Machine-learning estimates, not calculations

zinc-blende GaAs, As-site O with an adjacent As vacancy in charge state 0
functional: ML-estimated r2SCAN
energy barrier for diffusion (excluding formation): 2.48 eV

TiO2, -5 state of Lu_Ti + V_Ti complex, anatase
functional: surrogate HSE06
migration barrier: 2.44 eV

Rh (Fm-3m), Pd_Rh bound to a nearest-neighbour Rh vacancy, fcc
functional: estimated r2SCAN
migration barrier: 1.84 eV

GeO2 (P3121), interstitial B atoms [+1], α-quartz
functional: estimated r2SCAN
migration enthalpy: 1.76 eV

SiC (F-43m), vacancy-mediated nitrogen diffusion, 3C, on C's site, paired with a vacancy of C, charge +3
functional: ML-predicted r2SCAN
activation energy for migration: 4.86 eV

TiC (Fm-3m), P_C–V_C pair, rock-salt
functional: estimated r2SCAN
migration barrier: 4.37 eV

ZnSe (F-43m), interstitial Ru diffusion, zinc-blende, charge +1
functional: ML-predicted r2SCAN
activation energy for migration: 0.67 eV

wurtzite AlN, Fe interstitial carrying total charge +3
functional: ML-r2SCAN
migration energy: 2.07 eV

Sc2O3 (Ia-3), B on interstitial sites carrying total charge -1, bixbyite
functional: ML-HSE06
diffusion barrier: 1.98 eV

SnO2 (P42/mnm), migration of interstitial Fe, rutile, charge +3
functional: ML-estimated HSE06
migration energy: 0.5 eV

fluorite-type CoSi2, substitutional Mo on the Si sublattice diffusing with a Si vacancy
functional: surrogate r2SCAN
migration energy: 2.02 eV

Al2O3, As_O–V_O complex in charge state -1, θ-phase
functional: estimated r2SCAN
kinetic barrier to long-range diffusion: 4.23 eV

TaC, F interstitial, rock-salt
functional: ML-predicted r2SCAN
diffusion barrier: 1.27 eV

ZrO2 (P42/nmc), interstitial As atoms with charge +1, tetragonal
functional: surrogate r2SCAN
energy barrier for diffusion (excluding formation): 1.3 eV

CaF2 (Fm-3m), Ni migration by the interstitial mechanism, fluorite-type, charge +1
functional: ML-HSE06
migration enthalpy: 1.51 eV

AlAs (F-43m), vacancy-assisted Mo on Al sites (with V_Al) [0], zinc-blende
functional: ML-r2SCAN
migration barrier: 2.1 eV